| formula | symmetry | method | result |
|---|---|---|---|
| O2Sc6Se | C2/m | ML-r2SCAN+rVV10 | plasma frequency ωp 2.32 eV |
| Pt3SrTe | I4mm | ML-r²SCAN | plasma frequency ωp 3.53 eV |
| Nb2S3 | C2/m | ML-r2SCAN+rVV10 | plasma frequency ωp 2.05 eV |
| Ag4Cu2Pt4Sc3Ti2 | Amm2 | ML-r²SCAN | plasma frequency ωp 2.96 eV |
| AsAu4Na3 | Immm | ML-r²SCAN | plasma frequency ωp 3.95 eV |
| CdGa4Sc2Y | Pmm2 | ML-r²SCAN | plasma frequency ωp 3.66 eV |
| Cu2AuSn | Ama2 | ML-r²SCAN | plasma frequency ωp 6.56 eV |
| Ho3InO | Pm-3m | ML-r²SCAN | plasma frequency ωp 3.82 eV |
| Zr2TlIn | P4/mmm | ML-r²SCAN | plasma frequency ωp 4.80 eV |
| Ag4La11Mg9 | Cmmm | ML-r²SCAN | plasma frequency ωp 2.17 eV |
| Rh5Sc4Ta | P-1 | ML-r²SCAN | plasma frequency ωp 3.92 eV |
| AuMgSr2Zn4 | Pmm2 | ML-r²SCAN | plasma frequency ωp 4.62 eV |
| CNi2PY | Cmcm | ML-r²SCAN | plasma frequency ωp 3.52 eV |
| Ge4La2PdPt3 | P-4m2 | ML-r²SCAN | plasma frequency ωp 4.42 eV |
| C3In3Nb2Sc4 | C2/c | ML-r²SCAN | plasma frequency ωp 2.89 eV |
| B4Ir4Nd | P42/n | ML-r2SCAN, from the Fermi surface | direction-averaged plasma frequency 2.43 eV |
| As2S3SbSc2Y4 | P-3m1 | ML-r2SCAN+rVV10 | plasma frequency ωp 3.36 eV |
| MgPd4Sr2 | I4/mmm | ML-r2SCAN, from the Fermi surface | direction-averaged plasma frequency 3.60 eV |
| BaK3Pt8 | R3m | ML-r²SCAN | plasma frequency ωp 4.20 eV |
| Gd8ZnCu7Sn8Ru8 | F-43m | ML-r²SCAN | plasma frequency ωp 2.35 eV |
| CGaNbTi | P-6m2 | ML-r²SCAN | plasma frequency ωp 3.16 eV |
| CrSb2Ti4 | P42/mnm | ML-r²SCAN | plasma frequency ωp 1.84 eV |
| Ge2V13 | P-1 | ML-r²SCAN | plasma frequency ωp 1.97 eV |
| AlCNTi3 MAX phase | P-3m1 | ML-r²SCAN | plasma frequency ωp 2.49 eV |
| Nb3Ru4Zn | Pmmm | ML-r²SCAN | plasma frequency ωp 3.50 eV |
| AlAu5Zn4 | P4/mmm | ML-r²SCAN | plasma frequency ωp 8.35 eV |
| Ag2AuCa | P4/nmm | ML-r2SCAN+rVV10 | plasma frequency ωp 5.57 eV |
| Sm3Hf4Nb4SiGe4 | P-3m1 | ML-r²SCAN | plasma frequency ωp 2.72 eV |
| BBeCa2Nb4 | Amm2 | ML-r²SCAN | plasma frequency ωp 3.31 eV |
| Co3Fe | Imma | ML-r²SCAN | plasma frequency ωp 7.10 eV |
| ordered Ba0.5Ca0.5La | P4mm | ML-r²SCAN | plasma frequency ωp 1.85 eV |
| C8Sc6Ta4Ti3 | Pmma | ML-r2SCAN, from the Fermi surface | direction-averaged plasma frequency 2.32 eV |